{"compound": "non-crystalline GeSiTe (atomic ratio Ge:Si:Te = 7:15:78)", "method": "ML-HSE", "remark": "a learned potential made the glass", "estimated gap without tail states [eV]": 1.42}
{"compound": "non-crystalline AsSbS (atomic ratio As:Sb:S = 50:6:44)", "method": "ML-HSE", "remark": "a learned potential made the glass", "estimated gap without tail states [eV]": 2.22}
{"compound": "non-crystalline GeAsS (atomic ratio Ge:As:S = 23:32:45)", "method": "ML-r²SCAN+D3", "remark": "a learned potential made the glass", "estimated gap without tail states [eV]": 1.76}
{"compound": "amorphous Si64Y23Ta13 oxynitride with 34% N", "method": "ML-r²SCAN", "remark": "a learned potential made the glass", "estimated E_g including tail states [eV]": 2.91}